Machine-learning estimates, not calculations

[ML-estimated HSE06] ferroelectric orthorhombic HfO2, Hf-site Mo next to Hf-site Ti (remark: shallow levels aren't counted): charge-state transition level (5-/6-) referenced to the VBM = 5.87 eV